Machine-learning estimates for known or invented materials (not simulated directly)

ML-r2SCAN+rVV10 run on cubic lithium bromide (100)/hexagonal cobalt(10-10) stack (remark: this method failed a lab check) finished: ideal work of separation (W_sep) = 0.79 J/m^2
ML-r2SCAN+rVV10 run on tetragonal magnesium silicon arsenide (110)/hexagonal aluminum nitride (10-10) stack (remark: this method failed a lab check) finished: ideal work of separation (W_sep) = 1.61 J/m^2
ML-r2SCAN+rVV10 run on orthorhombic dinickel silicide (001)/cubic MgAg(110) stack (remark: this method failed a lab check) finished: ideal work of separation (W_sep) = 2.67 J/m^2
ML-r2SCAN+rVV10 run on silica(001) [P4_12_12]/cubic niobium-tin(110) stack (remark: this method failed a lab check) finished: ideal work of separation (W_sep) = 3.19 J/m^2
ML-r2SCAN+rVV10 run on Fm-3m Co2MnSi(110) on Fd-3m Si(110), fit 2 (remark: this method failed a lab check) finished: ideal work of separation (W_sep) = 3.55 J/m^2
ML-r2SCAN+rVV10 run on trigonal thulium oxysulfide (0001)/hexagonal titanium aluminum carbide 312 (0001) stack (remark: this method failed a lab check) finished: ideal work of separation (W_sep) = 2.43 J/m^2
ML-r2SCAN+rVV10 run on P-31m BaSb2O6(10-11) on R-3c Al2O3(01-12), fit 2 (remark: this method failed a lab check) finished: ideal work of separation (W_sep) = 1.51 J/m^2
ML-r2SCAN+rVV10 run on rhombohedral LiPb(01-12)/orthorhombic TaVO5(100) stack (remark: this method failed a lab check) finished: ideal work of separation (W_sep) = 1.00 J/m^2
ML-r2SCAN+rVV10 run on cubic strontium sulfide (100)/cubic sodium chloride (100) stack, coincidence cell 3 (remark: this method failed a lab check) finished: ideal work of separation (W_sep) = 0.44 J/m^2
ML-r2SCAN+rVV10 run on tetragonal InGaP2(100) [zincblende (110)]/hafnium oxide (100) [Pca2_1] stack, coincidence cell 2 (remark: this method failed a lab check) finished: ideal work of separation (W_sep) = 0.76 J/m^2
ML-r2SCAN+rVV10 run on orthorhombic Si2CN4(100)/triclinic In4Sn3O12(001) stack (remark: this method failed a lab check) finished: ideal work of separation (W_sep) = 1.81 J/m^2
ML-r2SCAN+rVV10 run on cubic aluminum phosphide (111)B/hexagonal molybdenum ditelluride (0001) stack (remark: this method failed a lab check) finished: ideal work of separation (W_sep) = 0.45 J/m^2